A fitted model's guesses for possibly hypothetical materials (not calculations).

BaSrLuVO$_6$ [Pc, no. 7] / ML-HSE06 / predicted E$_g$^dir: 3.15 eV
Ca$_3$HfSi$_2$O$_9$ [P-1, no. 2] / ML-r2SCAN / predicted E$_g$^dir: 5.43 eV
Ho2In2O7 [Fd-3m] / ML-r2SCAN+U+rVV10 (remark: 4f levels left out) / predicted E$_g$^dir: 0.66 eV
Rb$_2$K$_3$AtAs$_6$ [C2/m, no. 12] / ML-r2SCAN / predicted E$_g$^dir: 1.09 eV
BaLa6Sn3Pb2O18 [R-3] / ML-HSE06 / predicted E$_g$^dir: 4.18 eV
MoSi$_2$As$_4$ [R3m, no. 160] / ML-r2SCAN / predicted E$_g$^dir: 0.87 eV
Mg$_3$Ca$_2$YGaSn$_5$O$_{18}$ [P3, no. 143] / ML-HSE06 / predicted E$_g$^dir: 4.53 eV
NiPtBr6 [R-3] / ML-GW (G0W0 from r2SCAN) / predicted E$_g$^dir: 2.29 eV
strontium nickel palladium oxide (SrNiPdO$_4$) [Imma, no. 74] / ML-r2SCAN+U / predicted E$_g$^dir: 0.79 eV
Mo$_{31}$PO$_{48}$ [R3, no. 146] / ML-HSE06 / predicted E$_g$^dir: 1.85 eV
Ca2Sc(OH)S3 [R-3m] / ML-HSE06+D3 / predicted E$_g$^dir: 3.36 eV
AcY$_4$LuAg$_6$F$_{24}$ [Pbcm, no. 57] / ML-HSE06 / predicted E$_g$^dir: 4.13 eV
Nd3LuO6 [P-6m2] / ML-r2SCAN (remark: 4f levels left out) / predicted E$_g$^dir: 3.58 eV
Na$_4$BeGa$_2$HgB$_2$O$_{10}$ [P2$_1$, no. 4] / ML-GW (G0W0 from r2SCAN) / predicted E$_g$^dir: 4.81 eV
gallium arsenide (Ga$_3$As$_{13}$) [P1, no. 1] / ML-HSE06 / predicted E$_g$^dir: 1.16 eV
sodium lanthanum plutonium sulfide (Na$_3$La$_2$PuS$_6$) [C2/m, no. 12] / ML-r2SCAN+rVV10 / predicted E$_g$^dir: 0.97 eV
KRb3NpMn2O10 [P63, no. 173] / ML-r2SCAN+U+rVV10 / predicted E$_g$^dir: 1.71 eV
CsCoNbS3 [P21/m] / ML-HSE06 / predicted E$_g$^dir: 0.88 eV
lithium uranium oxide (Li$_3$UO$_4$) [P2/c, no. 13] / ML-r2SCAN+U / predicted E$_g$^dir: 2.38 eV
nickel manganese titanium oxide (Ni$_4$MnTiO$_8$) [P2/m, no. 10] / ML-r2SCAN+U / predicted E$_g$^dir: 1.50 eV
copper cobalt gallium selenide (CuCo$_4$GaSe$_8$) [F-43m, no. 216] / ML-r2SCAN / predicted E$_g$^dir: 0.76 eV
TlIBr$_4$ [C2/c, no. 15] / ML-r2SCAN+rVV10 / predicted E$_g$^dir: 1.51 eV
silver vanadium niobium oxide (Ag$_2$VNbO$_6$) [Pbcm, no. 57] / ML-HSE06 / predicted E$_g$^dir: 3.03 eV
nickel niobium oxide (Ni$_2$NbO$_5$) [P1, no. 1] / ML-r2SCAN+U / predicted E$_g$^dir: 0.72 eV